Estimates for ideal, clean interfaces

| Crystal | Method | Remark | Result |
|---|---|---|---|
| Cd(0001) covered by LuIr2(111) | surrogate r2SCAN+rVV10 | - | separation work 2.54 J m-2 |
| P63/mmc Hf(10-11) on P63/mmc LaSeF(10-10) | surrogate r2SCAN+rVV10 | this method failed a lab check: work of separation | separation work 1.26 J m-2 |
| AgScSe2(10-12) covered by BaSiO3(001) | surrogate r2SCAN+rVV10 | - | separation work 0.92 J m-2 |
| Nb3B4(001) covered by Ni(110) | surrogate r2SCAN+rVV10 | - | separation work 4.32 J m-2 |
| Ti3Al(10-10) covered by PtIn2(111) | surrogate r2SCAN+rVV10 | - | separation work 2.6 J m-2 |
| NiSi3P4(100) covered by TiSi2(010) [Cmcm] | surrogate r2SCAN+rVV10 | this method failed a lab check: work of separation | separation work 2.27 J m-2 |
| GaP(110) covered by ZrMo2(110) | surrogate r2SCAN+rVV10 | this method failed a lab check: work of separation | separation work 3.46 J m-2 |
| Y(0001) bonded to B-type pentoxide-structured Nb2O5(110) | surrogate r2SCAN+rVV10 | this method failed a lab check: a work of adhesion's change between two substrates | ideal work of separation (W_sep) 3.59 J m-2 |
| Ta(110) bonded to monazite-structured LaPO4(010) | surrogate r2SCAN+rVV10 | this method failed a lab check: a work of adhesion's change between two substrates | ideal work of separation (W_sep) 0.93 J m-2 |
| tetragonal GeO2(100) covered by OsAl2(110) | surrogate r2SCAN+rVV10 | - | separation work 1.74 J m-2 |
| LiPb(11-20) covered by Zr5Al3C(10-10) | surrogate r2SCAN+rVV10 | - | separation work 1.7 J m-2 |
| CuAl2(211) covered by Nb3Si2(111) | surrogate r2SCAN+rVV10 | - | separation work 3.34 J m-2 |
| I4/m Ti4O5(001) on I4/mcm TiSb2(110) | surrogate r2SCAN+rVV10 | - | separation work 1.67 J m-2 |
| P-3m1 ZrTe2(0001) on Fm-3m Tl2PtCl6(111) | surrogate r2SCAN+rVV10 | this method failed a lab check: work of separation | separation work 0.28 J m-2 |
| Fm-3m SnTe(110) on Pna21 BeSiN2(010) | surrogate r2SCAN+rVV10 | - | separation work 0.73 J m-2 |
| Zr2Se(100) covered by TaC(100) | surrogate r2SCAN+rVV10 | - | separation work 1.4 J m-2 |
| P6/mmm MgB2(10-10) on R-3 CrGeTe3(0001) | surrogate r2SCAN+rVV10 | this method failed a lab check: work of separation | separation work 1.27 J m-2 |
| KLaS2(0001) covered by YSi(010) | surrogate r2SCAN+rVV10 | this method failed a lab check: work of separation | separation work 0.28 J m-2 |
| Rh(111) covered by Tc(0001) | surrogate r2SCAN+rVV10 | - | separation work 6.01 J m-2 |
| TmTl(100) covered by VB2(10-12) | surrogate r2SCAN+rVV10 | - | separation work 3.59 J m-2 |
| MgAl2C2(0001) covered by Hf(0001) | surrogate r2SCAN+rVV10 | this method failed a lab check: work of separation | separation work 2.34 J m-2 |
| Fm-3m Au(100) on Fm-3m K2Se(110) | surrogate r2SCAN+rVV10 | this method failed a lab check: work of separation | separation work 0.9 J m-2 |
| Os(0001) covered by PaAs2(001) | surrogate r2SCAN+rVV10 | - | separation work 3.07 J m-2 |
| NiBr2(0001) covered by SrV2O6(001) | surrogate r2SCAN+rVV10 | - | separation work 0.23 J m-2 |
| BAs(110) covered by ErMg(110) | surrogate r2SCAN+rVV10 | this method failed a lab check: work of separation | separation work 2.63 J m-2 |
| AuSn4(001) covered by NbIr(101) | surrogate r2SCAN+rVV10 | - | separation work 2.72 J m-2 |
| Li3P(0001) covered by KNdS2(0001) | surrogate r2SCAN+rVV10 | - | separation work 0.52 J m-2 |
| Bi(01-12) covered by LaSn3(110) | surrogate r2SCAN+rVV10 | - | separation work 1.04 J m-2 |
| LaTaO4(001) covered by BiAlO3(11-20) | surrogate r2SCAN+rVV10 | - | separation work 1.89 J m-2 |
| BaTiF6(11-20) covered by Mg(0001) | surrogate r2SCAN+rVV10 | this method failed a lab check: work of separation | separation work 0.48 J m-2 |
| CoSi2(110) covered by Nb2GaC(10-10) | surrogate r2SCAN+rVV10 | - | separation work 2.34 J m-2 |
| Sm2O2S(01-11) covered by Ir2Si(100) | surrogate r2SCAN+rVV10 | this method failed a lab check: work of separation | separation work 1.93 J m-2 |